Surrogate-model predictions

crystal	symmetry	system	theory	result
hexagonal GeO2	-	(Lu_Ge + Cu_i) complex	ML-predicted HSE06	pairing energy for (Lu_Ge–Cu_i)^{+2} from Lu_Ge^{0} + Cu_i^{+2} (energy released on pairing) 0.99 eV
rhombohedral AlLaO3	-	(Hf_La + P_O) complex	ML-predicted HSE06	pairing energy for (Hf_La–P_O)^{+2} from Hf_La^{+1} + P_O^{+1} (energy released on pairing) 0.61 eV
α-quartz SiO2	P3221	N on O's site next to interstitial O	ML-estimated HSE06	pairing energy for (N_O–O_i)^{-1} from N_O^{-1} + O_i^{0} (energy released on pairing) 1.98 eV
zinc-blende InP	F-43m	Al on In's site next to Cl on P's site	ML-predicted HSE06	pairing energy for (Al_In–Cl_P)^{+2} from Al_In^{0} + Cl_P^{+2} (energy released on pairing) 0.05 eV